Estimated by a model fitted to DFT

formula, method, remark, ideal work of separation (W_sep) [J m-2]
B1 LiH(100) with a tetragonal BaCu2O2(001) overlayer, ML-estimated r2SCAN+rVV10, -, 0.94
orthorhombic FeSe2(101) with a cubic MgRh2O4(100) overlayer, ML-estimated r2SCAN+rVV10, -, 1.81
tetragonal CaO2(001) with a D019 Ti3Al(0001) overlayer, ML-estimated r2SCAN+rVV10, this method failed a lab check: work of separation, 8.88
cubic Cu3TaS4(100) with a B2 NdCd(110) overlayer, ML-estimated r2SCAN+rVV10, this method failed a lab check: work of separation, 1.59